Estimates, from a fitted model

SnCeNO2 (P6_3/mcm)? ML-estimated out-of-plane lattice constant is 9.63 angstroms. Pd0.75Rh2.25Sb (I-4)? ML-estimated out-of-plane lattice constant is 5.25 angstroms.